Machine-learning estimates, not calculations

At the estimated HSE06 level, a nearest-neighbor pair of a N_i interstitial and an extra, interstitial H atom in quartz (SiO2) (P3221) shows a pair binding energy (H_i(-1) + N_i(-1) → H_i–N_i(-2)) of -0.45 eV.

At the ML-estimated HSE06 level, a nearest-neighbor pair of Al on the In site and Ag replacing an In atom in bixbyite In2O3 (Ia-3) shows a binding energy (positive if they attract) (between neutral defects) of 0.31 eV.

At the ML-HSE06 level, indium on the gallium site next to a sodium atom occupying a gallium site in β-Ga2O3 (C2/m) shows a reaction energy gain for In_Ga(0) + Na_Ga(+1) → In_Ga–Na_Ga(+1) of 0.05 eV.

According to surrogate HSE06, the Ta-on-Zr substitution immediately neighbouring N at an interstitial site in monoclinic ZrO2 has a pair binding energy for a Fermi level at the host's own trapped hole's level of -0.14 eV.

According to ML-estimated HSE06, an As atom occupying a Hf site paired with substitutional N on the O sublattice in monoclinic HfO2 has a complex binding energy for total charge 0 of 1.21 eV.

According to ML-HSE06, Se occupying one P site and B substituting for Ga on neighbouring sites in zinc-blende GaP (F-43m) has a binding energy (positive if they attract) (B_Ga(0) + Se_P(+1) → B_Ga–Se_P(+1)) of -0.02 eV.

According to surrogate HSE06, one Bi atom in place of a host C atom paired with substitutional P on the Si site at nearest-neighbour distance in 3C-SiC has a binding energy when E_F lies at the valence band's top of -0.43 eV.

According to ML-estimated HSE06, aluminum replacing a gallium atom next to yttrium at a gallium site in zinc-blende GaAs has a fixed-charge binding energy for Al_Ga(0) + Y_Ga(0) → Al_Ga–Y_Ga(0) of 0.01 eV.

According to ML-estimated HSE06, a complex of the Cu_i defect and an interstitial Be atom at nearest-neighbour separation in rutile TiO2 (P42/mnm) has a binding energy evaluated at mid-gap of 0.18 eV.

According to ML-estimated HSE06, substitutional Ga on the Al site and substitutional Ba on the La site side by side in rhombohedral perovskite LaAlO3 has a charge-conserving binding energy for Ba_La(+1) + Ga_Al(+1) → Ba_La–Ga_Al(+2) of -0.01 eV.

At the ML-predicted HSE06 level, a complex of a Cl atom occupying a Si site and a Sn atom occupying a Si site in silicon shows a binding energy (positive if they attract) (Cl_Si(0) + Sn_Si(0) → Cl_Si–Sn_Si(0)) of 0.49 eV.

According to ML-estimated HSE06, the Ge-on-Mg substitution next to Cl occupying one O site in rock-salt MgO has a binding energy of the neutral pair of 1.47 eV.